- Sr2Pt3Ga in Pmm2: ML-r2SCAN meta-GGA lowest plasma frequency 3.4 eV
- In2GaSi3 in Immm: ML-r2SCAN meta-GGA lowest plasma frequency 4.6 eV
- La5NiPd2 in Pbam: ML-r2SCAN meta-GGA lowest plasma frequency 1.9 eV
- NiNb2N4 in Pbam: ML-r2SCAN meta-GGA lowest plasma frequency 1.3 eV